{"compound": "1L phosphorene in contact with Ta₂Se", "method": "ML-r2SCAN+rVV10 with HSE06 band edges", "remark": "this method failed a lab check", "n-type barrier height [eV]": 0.31}
{"compound": "MgPd₆Cu₅", "space_group": "Immm", "method": "ML-r2SCAN", "formation energy from the elements [eV/atom]": -0.25}
{"compound": "amorphous BiZrOxNy (Bi:Zr = 60:40, O:N = 50:50)", "method": "ML-r2SCAN+rVV10", "remark": "a learned potential made the glass", "ΔEf [eV/atom]": -1.61}
{"compound": "Pt3Sn(111) on NaTaO3(001) (orthorhombic perovskite structure)", "method": "ML-r2SCAN+rVV10 with HSE06 band edges", "n-type barrier height [eV]": 0.65}
{"compound": "amorphous Al57Sr31Ti9Si3 oxide", "method": "ML-r2SCAN", "remark": "a learned potential made the glass", "formation energy E_f [eV/atom]": -3.20}
{"compound": "ScTi2Cd3In6", "space_group": "C2221", "method": "ML-r2SCAN", "G [GPa]": 40.5}
{"compound": "LaGa₀.₅Lu₀.₅O₃–PbTiO₃ heterointerface grown on LaScO₃(001)", "method": "an ML model of a dielectric-dependent hybrid+SOC", "remark": "this method failed a lab check", "conduction band offset of the second layer with respect to the first layer [eV]": -3.34}
{"compound": "C6H8HgNO9S", "space_group": "P-1", "method": "ML-r2SCAN+rVV10", "average electron effective mass [mₑ]": 7.1}
{"compound": "amorphous Ga76In24 oxynitride with 24% N", "method": "ML-r2SCAN+rVV10", "remark": "a learned potential made the glass", "modulus of elasticity in tension [GPa]": 122}
{"compound": "Si (elemental silicon)", "space_group": "Fd-3m", "system": "N interstitial defect (Nᵢ)", "method": "ML-HSE06", "remark": "further charges may be stable", "(+1/0) level relative to the valence band maximum [eV]": 0.35}
{"compound": "Ag (110) (Fm-3m) on top of Cu₂ZnGeSe₄ (001) (I-42m)", "method": "ML-r2SCAN+rVV10 with HSE06 band edges", "remark": "this method failed a lab check", "n-type barrier height [eV]": 0.10}
{"compound": "CuSrMnF₆", "space_group": "P2₁/c", "method": "ML-r2SCAN+U", "average electron effective mass [mₑ]": 13.8}
{"compound": "Bi (0001)–BaWO₄ (101) interface", "method": "ML-r2SCAN+rVV10 with HSE06 band edges", "n-type barrier height [eV]": 3.30}
{"compound": "amorphous Al₀.₉Ba₀.₁O₁.₄₅ on top of Ge₇Sn", "method": "ML-r2SCAN with hybrid band edges", "remark": "a learned potential made the glass; this method failed a lab check", "conduction band discontinuity (barrier for electrons) [eV]": 3.18}
{"compound": "Na₃Ti₉C₂N₄", "space_group": "P-6m2", "system": "(0001) face", "method": "ML-PBEsol", "E_surf [J/m²]": 0.34}
{"compound": "Cs₄HO₂F", "space_group": "P2/m", "method": "ML-r2SCAN+rVV10", "average electron effective mass [mₑ]": 0.52}
{"compound": "KLaS₂ (0001) (R-3m) covered by TiSb₂ (110) (I4/mcm)", "method": "ML-r2SCAN+rVV10", "remark": "this method failed a lab check", "interface separation energy [J/m²]": 0.25}
{"compound": "Ti(0001) on BeAl2O4(101) (olivine structure)", "method": "ML-r2SCAN+rVV10 with HSE06 band edges", "n-type barrier height [eV]": 3.66}
{"compound": "Te", "space_group": "I4/mmm", "system": "dilute La solute", "method": "ML-r2SCAN", "enthalpy of dissolution of the solute from its elemental form [eV]": -3.46}
{"compound": "CaZrO3/PbTiO3 on SrTiO3(001)", "method": "an ML model of a dielectric-dependent hybrid+SOC", "remark": "this method failed a lab check", "valence band offset of the first layer with respect to the second layer [eV]": -1.54}
{"compound": "Si₃BO₆", "space_group": "R-3", "system": "O-site P (P_O), at the allowed chemical potentials that minimize its formation energy", "method": "ML-r2SCAN with HSE06 band edges", "remark": "further charges may be stable", "defect formation energy with EF halfway between the VBM and CBM [eV]": 3.40}
{"compound": "amorphous La₀.₄₉Si₀.₂₁Ta₀.₂₂Nb₀.₀₈O₁.₉₀₅", "method": "ML-r2SCAN+rVV10", "remark": "a learned potential made the glass", "dens. [g/cc]": 5.96}
{"compound": "Sc₇NiGe₄B₆", "space_group": "Pbam", "method": "ML-r2SCAN", "G [GPa]": 109}
{"compound": "olivine-type CaMgGeO₄", "method": "ML-r2SCAN+U", "formation energy from the elements [eV/atom]": -2.74}
{"compound": "amorphous SiBAlOxNy (Si:B:Al = 52:25:23, O:N = 37:63)", "method": "ML-r2SCAN+rVV10", "remark": "a learned potential made the glass", "modulus of elasticity in tension [GPa]": 171}
{"compound": "Na2CuTaSe4", "space_group": "Fddd", "system": "(001) surface", "method": "ML-r2SCAN", "ionization potential (IP) [eV]": 5.18}
{"compound": "Ac₃YP₂N₆", "space_group": "P-3m1", "method": "ML-r2SCAN", "effective hole mass [mₑ]": 0.85}
{"compound": "LaScP", "space_group": "I4/mmm", "method": "ML-r2SCAN", "G [GPa]": 43.2}
{"compound": "YCo5 on 6H-SiC(000-1)", "method": "ML-r2SCAN with HSE06 band edges", "remark": "this method failed a lab check", "n-type barrier height [eV]": 1.26}
{"compound": "a-SiO₂/(Ba,Sr)Ox/a-HfO₂ (interlayer with Ba:Sr = 50:50 and 10.9×10¹⁴ cations cm⁻²)", "method": "ML-r2SCAN", "remark": "a learned potential made the glass; this method failed a lab check; the HfO2 is largely crystalline", "ΔVT [V]": -1.289}
{"compound": "Ba₂ZnO₃ (001) (C2/c) covered by TiAl (110) (P4/mmm)", "method": "ML-r2SCAN+rVV10", "remark": "this method failed a lab check", "interface separation energy [J/m²]": 1.49}
{"compound": "Tl₂Ge₂Se₃", "space_group": "C2/c", "method": "ML-r2SCAN+rVV10", "remark": "without LO-TO splitting", "highest phonon wavenumber at q = 0 (without LO–TO splitting) [cm^-1]": 250}